Approximate values: calculated results with some random noise added.

Turning to crystalline HfMg in contact with zirconia (remark: a learned potential made the glass), the approximate r²SCAN unrelaxed work of separation amounts to about 3.5 J/m2.
For the binding energy Eb (> 0 is attractive) for neutral defects for the B(C)-Sc(Si) associate in 4H-silicon carbide (remark: B_C–Sc_Si can rearrange into a lower defect), the approximate HSE06 value is about 1.56 eV.
The segregation energy ΔE_seg vs. bulk obtained with approximate r2SCAN (VASP, relaxed) for the a-Ti₀.₅₀(Si,Ge)0.50/Si₀.₅Ge₀.₅ interface with P replacing Ge at site 1 of the amorphous film (4 Ti and 2 Ge neighbours, sample 24) is about -1.33 eV.
Based on approximate HSE06, the E(+3/+2) - E_VBM for W on Hf's site next to a vacancy of O in monoclinic HfO2 (P21/c) is estimated at about 3.07 eV.
